# Neural-network predictions for known or invented materials

ZrB2 on top of H-terminated diamond(111) / ML-r2SCAN with HSE06 band edges (remark: this method failed a lab check) / electron Schottky barrier: 4.41 eV
NaMn2RhPbO8 (P42nm) / ML-r2SCAN+U / valence-band hole effective mass: 2.98 m_0
Mg3ZnPtO6 (R-3c) / ML-r2SCAN / formation energy from the elements: -2.06 eV/atom
GaAsSb (62.5% Sb)/InAlAs (18.75% In) interface grown on GaSb(001) / ML-HSE06 with spin–orbit coupling (remark: this method failed a lab check) / VBM of GaAs0.375Sb0.625 relative to In0.1875Al0.8125As: 0.68 eV
fcc Co(111)/cubic GaAs(111)B interface / ML-r2SCAN+rVV10 (remark: this method failed a lab check) / separation work: 2.52 J/m^2
Pt2BrP7F24 (Pm) / ML-HSE06+D3 / formation energy from the elements: -2.34 eV/atom
amorphous Ta51Nb26Al23 oxide / ML-r2SCAN with HSE06's shift (remark: a learned potential made the glass; this method failed a lab check) / predicted Tauc gap energy ET: 4.46 eV
Cs3K3Rb2BH11 (P6_3/mmc) / ML-r2SCAN / valence-band hole effective mass: 1.78 m_0
Ba3Sn4P6 (P21/m) / ML-r2SCAN+rVV10 / conduction-band effective mass: 0.46 m_0
La7Sn2BiC2 (P-1), (0 0 1) surface / ML-r2SCAN+rVV10 / surface energy: 0.81 J/m^2
TbBi2O4Cl (P4/mmm), at a temperature of 300 K / ML-r2SCAN / isotopically pure κph: 6.8 W/(m·K)
Nb–Al–B glass (15 at.% Nb, 7 at.% Al and 78 at.% B) / ML-r2SCAN (remark: a learned potential made the glass) / ΔE_form: -0.13 eV/atom
Ta2Pt3Se8 (Pbam), B_{Se} defect, defect formation energy minimized over growth conditions / ML-r2SCAN with HSE06 band edges (remark: further charges may be stable) / formation energy with the Fermi level at midgap: 3.01 eV
Gd3Mn6Al4Ni2Pd4 (Immm), (1 1 4) surface / ML-r2SCAN / surface energy: 1.53 J/m^2
single-layer TiS3/NbSe2 / ML-r2SCAN+rVV10 / unrelaxed work of separation W_sep: 0.29 J/m^2
TlAlF4 (C2/c), (1 1 1) surface, from the bulk band edges / ML-HSE06 / E_vac − E_VBM: 7.74 eV
Ca3Ti2Fe6Se8O5 (C2/c) / ML-r2SCAN and HSE06 / ε(0): 22.0
AgVAs2Se6 (P1), interstitial Ag diffusion, ion charge: 1, path: the easiest / ML-HSE06 on a learned potential's paths / migration barrier Em: 0.39 eV
CdIn4P4S (R3m) / ML-r2SCAN and r2SCAN+rVV10 / ε(0): 11.8
Al2O3/Hf3Sb interface / ML-r2SCAN (remark: a learned potential made the glass) / unrelaxed work of separation: 1.72 J/m^2
Ga5Al7 (C2/m) / ML-r2SCAN / rigidity modulus: 14.7 GPa
solid solution of indium in silver at a temperature of 900 K / ML-r2SCAN / free energy change per solute atom on segregation from the bulk to grain boundaries: -0.11 eV
Ba0.55Ti0.45Ox glass / ML-r2SCAN (remark: a learned potential made the glass) / static relative permittivity: 15.2
Cs4MgSb2 (R-3m) / ML-HSE06+D3 / formation energy from the elements: -0.55 eV/atom